## Al2 Ca5 Ge3 O14 in C2/c
ML-r2SCAN results
effective mass of electrons: 0.45 m_0

## tantalum nickel gold antimonide (Ta₂Ni₂AuSb) in I-42d
ML-r2SCAN results
effective mass of electrons: 0.62 m_0